Neural-network predictions.

a-FeTaB (atomic ratio Fe:Ta:B = 61:22:17)
functional: ML-DFT-r2SCAN
remark: a learned potential made the glass
formation energy: 0.03 eV/atom

Sr2Pt9Ag (P4/mmm)
functional: ML-DFT-r2SCAN
plasma frequency: 3.97 eV

Ge2Sn2AsP3 (C2)
functional: ML-GW (G0W0 from r²SCAN)
predicted band gap: 1.05 eV

BaPbLa2Ga2O8 (P21)
functional: an ML model of an optimally tuned hybrid with spin-orbit coupling
predicted band gap: 5.21 eV

Be9Co3Ni16B4 (P3m1), (11-20) surface
functional: ML-DFT-PBEsol
surface energy: 2.77 J/m2

Ru3IrTe8 (P2/m)
functional: ML-DFT-PBEsol
formation energy: -0.33 eV/atom

PtSc gate electrode on a-ZrO2, with 2 O/nm² at the interface
functional: ML-DFT-r2SCAN
remark: a learned potential made the glass; this method failed a lab check
effective work function: 3.65 eV

Gd3Co11B4 (Cmc21)
functional: ML-DFT-r2SCAN
plasma frequency: 1.93 eV

P63/mmc C(0001) on Fm-3m SrO(100), fit 2
functional: ML-r²SCAN+rVV10 with HSE06 band edges
remark: this method failed a lab check
electron barrier: 3.97 eV

NaDySe2 (R-3m), zirconium substituting for dysprosium
functional: ML-DFT-HSE06
remark: further charges may be stable; 4f levels left out
transition level above valence band (+1/0): 2.03 eV

interface of K0.5Ag0.5NbO3 with PbHfO3 (substrate: K0.5Na0.5TaO3(001))
functional: an ML model of a dielectric-dependent hybrid+SOC
remark: this method failed a lab check
electron barrier from the first layer into the second: 0.79 eV

Bi2Te3 (R-3)
functional: ML-r²SCAN+rVV10
hole mass: 0.42 m_e

Gd3Zr2Cu9Ge4S2 (P-3m1)
functional: ML-DFT-r2SCAN
shear modulus: 61 GPa

ZrVSi on 3C-SiC(001)
functional: ML-DFT-r2SCAN
interface energy: 1.98 J/m²

Ba2MgBiSb (Cmc21), sulfur substituting for bismuth
functional: ML-DFT-HSE06
remark: further charges may be stable
transition level above valence band (+1/0): 1.13 eV

CrIr7N16 (P1)
functional: ML-DFT-HSE06
predicted band gap: 0.03 eV